Estimates for ideal, clean interfaces

B<sub>13</sub>C<sub>2</sub>(0001) [R-3m] on a Ta<sub>2</sub>O<sub>5</sub>(100) [C2/c] substrate | ML-estimated r2SCAN+rVV10 (remark: this method failed a lab check: work of separation) | ideal work of separation 2.92 J m-2
I4/mmm Pt2Si(100) on R-3m RbLuS2(10-14) | ML-estimated r2SCAN+rVV10 (remark: this method failed a lab check: work of separation) | ideal work of separation 0.94 J m-2
CuNbO<sub>3</sub>(110) [C2/m] on a TeO<sub>2</sub>(101) [P4<sub>1</sub>2<sub>1</sub>2] substrate | ML-estimated r2SCAN+rVV10 | ideal work of separation 0.84 J m-2
Li(110) [Im-3m] on a NiSi<sub>2</sub>(111) [Fm-3m] substrate | ML-estimated r2SCAN+rVV10 | ideal work of separation 2.23 J m-2
LiTl(111) [Pm-3m] on an YSi<sub>2</sub>(10-10) [P6/mmm] substrate | ML-estimated r2SCAN+rVV10 | ideal work of separation 1.21 J m-2
Hf(0001)/corundum-type In<sub>2</sub>O<sub>3</sub>(11−20) | ML-estimated r2SCAN+rVV10 (remark: this method failed a lab check: a work of adhesion's change between two substrates) | ideal work of separation 4.79 J m-2
BaAgP(0001) [P6<sub>3</sub>/mmc] on an YOF(0001) [R-3m] substrate | ML-estimated r2SCAN+rVV10 | ideal work of separation 0.36 J m-2
InSbS<sub>3</sub>(001) [Pnma] on a K<sub>2</sub>Se<sub>3</sub>(110) [Cmc2<sub>1</sub>] substrate | ML-estimated r2SCAN+rVV10 | ideal work of separation 0.35 J m-2